# Machine-learning estimates

Li2Nb2Ti (C2/c, #15) by ML-DFT-r2SCAN → intrinsic resistivity at 300 K 78 μΩ·cm
MnGaGeIr2O (P21/m) by ML-DFT-PBEsol → intrinsic resistivity at 300 K 53 μΩ·cm
Y5ScP6 (P42nm) by ML-DFT-r2SCAN → intrinsic resistivity at 300 K 29 μΩ·cm
MgZr2 (I4/mmm, #139) by ML-DFT-r2SCAN → intrinsic resistivity at 300 K 45 μΩ·cm
B3BeHf (P4/mbm, #127) by ML-DFT-r2SCAN → intrinsic resistivity at 300 K 11 μΩ·cm
tantalum(III) nitride (Fm-3m, #225) by ML-DFT-PBEsol → intrinsic resistivity at 300 K 14 μΩ·cm
BaCu2Ge2 (I4/mmm, #139) by ML-DFT-r2SCAN → intrinsic resistivity at 300 K 21 μΩ·cm
Ga3LaPt (I4mm, #107) by ML-DFT-r2SCAN → intrinsic resistivity at 300 K 21 μΩ·cm
FeGe2La6 (P-62m, #189) by ML-DFT-r2SCAN → intrinsic resistivity at 300 K 241 μΩ·cm
Al3Ca2GaSn4 (P-3m1, #164) by ML-DFT-PBEsol → intrinsic resistivity at 300 K 37 μΩ·cm
TiNbZn4 (Pmmm) by ML-DFT-r2SCAN → intrinsic resistivity at 300 K 34 μΩ·cm
Co2B (I4/mcm) by ML-DFT-PBEsol → intrinsic resistivity at 300 K 15 μΩ·cm
LuB3 (Amm2) by ML-DFT-PBEsol → intrinsic resistivity at 300 K 22 μΩ·cm
EuIr (Pm-3m, #221) by ML-DFT-r2SCAN → intrinsic resistivity at 300 K 16 μΩ·cm
AgBi6Pt (R-3, #148) by ML-DFT-r2SCAN → intrinsic resistivity at 300 K 53 μΩ·cm
OSi5Ti6 (Cm, #8) by ML-DFT-r2SCAN → intrinsic resistivity at 300 K 48 μΩ·cm